Sc₈Si₃Te₄S (space group R3̄m) / ML-r²SCAN+rVV10 / predicted bandgap: 0.00 eV
SnF₄(001) on a TiTe₂(0001) substrate / ML-r²SCAN+rVV10 (remark: this method failed a lab check) / work per unit area to separate the interface into two free surfaces: 0.23 J m-2
AcCrOS₂(210) surface (space group Pc), from the bulk band edges / ML-HSE06 / VBM depth below vacuum: 5.42 eV
CsZn₂GaSe₄ (space group I4̄2m), neutral Cs vacancy defect, in the cesium-rich limit / ML-r²SCAN+rVV10 / formation energy E_f: 3.70 eV
KPaO₃ (space group R3̄) / ML-r²SCAN+rVV10 / directionally averaged lattice thermal conductivity κl at 300 K for a monoisotopic composition (Peierls–Boltzmann equation, r2SCAN): 4.4 W/(m K)
HfPN₃(010) surface (space group Cc) / ML-r2SCAN / VBM depth below vacuum: 5.76 eV
KCuZnTiSe3S (space group Ama2), Cu vacancy, in the growth that favours it most / ML-r²SCAN+rVV10 with HSE06 band edges (remark: further charges may be stable) / E_form (EF at midgap): 0.20 eV
Rb₃Bi₂US₆ (space group C2/m) / ML-r²SCAN+rVV10 / valence-band hole effective mass: 37 m0
Mn₂Fe₃CoAsPt₁₃(100) surface (space group P4̄3m) / ML-r2SCAN / surface formation energy: 1.79 J m-2
Hf₃Re₃N(100) surface (space group Fd3̄m) / an ML model of the study of adsorption in HSE06 (starting from r²SCAN's structures) / HSE06 ΔE_ads(Cl): -2.81 eV
Ca₃BiSe₄ (space group I4/mmm) / ML-r²SCAN+rVV10 / Drude plasma frequency: 4.35 eV
Ac4TiGa2PdO13 (space group P21/c) / ML-r²SCANh / high-frequency dielectric constant: 5.31
VNi₃ deposited on AlGaN₂(0001) / ML-r²SCAN with HSE06 band edges (remark: this method failed a lab check) / Schottky barrier to the conduction band: 1.64 eV
Ba₂BeS₃(100) surface (space group Pnma), from the bulk band edges / ML-r²SCAN+rVV10 / VBM depth below vacuum: 4.55 eV
Mg₃NbCuC₉ (space group P6₃/mmc) / ML-r2SCAN / bulk modulus B: 157 GPa
CaSmGe₃Pt₅ (space group Immm) / ML-r2SCAN (remark: without LO-TO splitting) / highest Γ-point phonon frequency: 263 cm-1
1L-Sb₂Te₃ on a WSi₂(110) electrode / ML-r²SCAN+rVV10 with HSE06 band edges (remark: this method failed a lab check) / Schottky barrier to the conduction band: -0.22 eV
LaCoMoO6 (space group P6322), temperature: 300 / ML-r2SCAN / directionally averaged lattice thermal conductivity κl at 300 K for a monoisotopic composition (Peierls–Boltzmann equation, r2SCAN): 5.2 W/(m K)
Ge₈Sr₈HfTi₁₅O₄₈ (space group Imm2) / ML-r²SCANh / formation energy: -2.97 eV/atom
Cmc21 Ca3Ti2O7(100) on Fd-3m Ge(110), fit 2 / ML-r²SCAN+rVV10 with HSE06 band edges / valence band offset (Ca₃Ti₂O₇ relative to Ge): -3.72 eV
YbAuCd (space group Pnma) / ML-r2SCAN / shear modulus G: 22.4 GPa
P63/mmc NiSb(10-10) on Ia-3 Gd2O3(110) / ML-r²SCAN+rVV10 with HSE06 band edges (remark: this method failed a lab check; 4f levels left out) / Schottky barrier to the conduction band: 2.27 eV
NaY3Hf4Sb2Te2O24 (space group P-3) / ML-HSE06 / predicted bandgap: 4.94 eV
Cd₀.₇₅Zn₀.₂₅Se–Mg₀.₈₇₅Cd₀.₁₂₅Te heterointerface, coherently strained to (001)-oriented Zn₀.₁₈₇₅Cd₀.₈₁₂₅Te / ML-HSE06+SOC (remark: this method failed a lab check) / valence band offset (Zn₀.₂₅Cd₀.₇₅Se relative to Cd₀.₁₂₅Mg₀.₈₇₅Te): 0.12 eV
YRh4Ge6 (space group P3m1) / ML-r2SCAN / shear modulus G: 54 GPa
Hf₇WS₈ (space group Fm3̄m), Vac_S migration, path: the easiest / ML-r²SCAN on a learned potential's paths / migration energy ΔEm: 2.41 eV
amorphous Sb₉Se₉₁ / ML-r²SCAN+rVV10 (remark: a learned potential made the glass) / density: 4.43 g/cm^3
LiC₂O₂ (space group C2/m), substitutional N impurity at the O site / ML-HSE06 (remark: further charges may be stable) / transition level ε(0/−1) measured from the VBM: 2.60 eV
Im-3m Ir3Ge7(100) on P-42m AgIn5Se8(001) / ML-r²SCAN+rVV10 with HSE06 band edges (remark: this method failed a lab check) / Schottky barrier to the conduction band: 0.12 eV
Al3In2Rh25C8N12 (space group P3m1) / ML-r2SCAN / Drude plasma frequency: 2.89 eV
amorphous ScYO3 on monolayer MoSe2 / ML-r²SCAN with hybrid band edges (remark: a learned potential made the glass; this method failed a lab check) / CBO (ScYO₃ minus MoSe₂): 2.90 eV
Rb2Na2P4O12·2H2O (space group P-1) / ML-r2SCAN / valence-band hole effective mass: 21.9 m0